# Surrogate-model predictions for real and hypothetical materials (not calculations)

ML-r²SCAN+rVV10 with HSE06 band edges predicts that GeSe(001) with a MgTe2(100) overlayer has a band offset VBM(film) − VBM(substrate) of -0.5 eV.